Properties predicted by machine learning for real and hypothetical materials (not calculations)

Compound & Space group & System & Functional & Remark & Result \\
\hline
vanadium nitride (100) on an aluminum arsenide (111)A substrate & - & - & ML-r2SCAN+rVV10 with HSE06 band edges & this method failed a lab check & n-SBH 1.18 eV \\
K2NaPa3O9 & Cc & (010) face & ML-r2SCAN & - & ionization potential 4.77 eV \\
K2O & Fm-3m & N-for-O substitution, defect formation energy minimized over growth conditions & ML-r2SCAN with HSE06 band edges & further charges may be stable & formation energy for E_F in the middle of the band gap 2.50 eV \\
MgZn5Cu2Rh5 & Pmn21 & - & ML-r2SCAN & - & resistivity ρ at 300 K 9.4 μΩ-cm \\
Rb4FeCrO8 & Cm & - & ML-r2SCAN+U & - & rigidity modulus 12.6 GPa \\
RhO2 on Si(111) & - & - & ML-r2SCAN with HSE06 band edges & this method failed a lab check & n-SBH 0.54 eV \\
glassy Te71Ge25Sb4 & - & - & ML-r2SCAN+D3 & a learned potential made the glass & estimated band gap excluding tail states 0.90 eV \\
film of rhodium(111) on carbon(111) (diamond structure) & - & - & ML-r2SCAN+rVV10 with HSE06 band edges & - & n-SBH 4.01 eV \\
ZnCa(SO4)2 & P-3m1 & - & ML-r2SCAN & - & electron band mass 0.57 m_e \\
glassy Te78Ge13As9 & - & - & ML-r2SCAN+rVV10 & a learned potential made the glass & formation energy per atom (E_form) 0.10 eV per atom \\
silver thioarsenite (11-20) with a Ca3Ti2O7(110) overlayer & - & - & ML-r2SCAN+rVV10 with HSE06 band edges & - & VBO (Ca3Ti2O7 relative to Ag3AsS3) -2.30 eV \\
BiAsO3 & Pnn2 & - & ML-r2SCAN+rVV10 & - & estimated E_g 3.08 eV \\
Na2UO4 & Pbam & - & ML-HSE06 & - & high-frequency dielectric constant 3.36 \\
Ba2BeS3 & Pnma & - & ML-HSE06 & - & high-frequency dielectric constant 4.71 \\
amorphous Mo44Si26W17Ni13 & - & - & ML-r2SCAN & a learned potential made the glass & formation energy per atom (E_form) -0.02 eV per atom \\
VNb2O5 & Pnma & (010) face, from the bulk band edges & ML-r2SCAN+U & - & ionization potential 4.41 eV \\
Pa3OC & R3c & - & ML-r2SCAN & - & estimated E_g 0.00 eV \\
β-Sc0.5In0.25Lu1.25O3/β-In0.25Ga1.75O3 on β-Ga2O3(−201) & - & - & an ML model of a dielectric-dependent hybrid + spin-orbit coupling & this method failed a lab check & CBO (β-In0.25Ga1.75O3 relative to β-Sc0.5In0.25Lu1.25O3) -1.72 eV \\
melt-quenched amorphous Cu45Ni21Sr18B16 & - & - & ML-r2SCAN & a learned potential made the glass & mass per unit volume 6.23 g/cm³ \\
HfSi2P4 & R-3m & (0001) face & ML-r2SCAN & - & surface energy σ 0.05 J m-2 \\
glassy Y2O3-TiO2-SiO2-Ta2O5 (molar ratio 57.7:26:11.4:4.9) & - & - & ML-r2SCAN+rVV10 & a learned potential made the glass & formation energy per atom (E_form) -3.69 eV per atom \\
KMgCl3·6H2O & C2/c & (100) surface, from the bulk band edges & ML-HSE06 & - & ionization potential 7.53 eV \\
Li4AlGa3Ge4O16 & Pnma & - & ML-r2SCAN & - & static dielectric constant κ 10.0 \\
glassy Al0.63Ta0.37O1.18N0.46 & - & - & ML-HSE06 & a learned potential made the glass & estimated electronic gap counting tail states 3.67 eV \\
CaMg9Cu3 & C2/m & - & ML-r2SCAN & - & formation energy -0.03 eV per atom \\
Sb2P4O13 & C2/c & - & ML-r2SCAN+rVV10 & - & bulk modulus 40.8 GPa \\
TiCrGaC & P-6m2 & - & ML-r2SCAN & - & ħω_p 2.52 eV \\
bcc V & - & Ti in dilute solid solution & ML-r2SCAN & - & impurity solution energy relative to its pure element 0.38 eV \\
Pt8GeSi7 & P-1 & (011) surface & ML-r2SCAN & - & work function 4.94 eV \\
amorphous Si50Al46In4 oxide & - & - & ML-r2SCAN+rVV10 & a learned potential made the glass & formation energy per atom (E_form) -2.99 eV per atom \\
C8Cs7NdO9 & P-1 & - & ML-r2SCAN+rVV10 & - & rigidity modulus 8.7 GPa \\
1L-PtTe2 on a lead(110) electrode & - & - & ML-r2SCAN+rVV10 with HSE06 band edges & this method failed a lab check & n-SBH 0.63 eV \\